Properties predicted by machine learning for possibly hypothetical materials (not simulated directly)

We ran ML-r²SCAN on K4LiOs2F15 (P42/mcm) and found that its mh* is 20.7 m_e. We ran ML-r²SCAN on LiMgRhF₆ (P312) and found that its mh* is 18.4 m_e.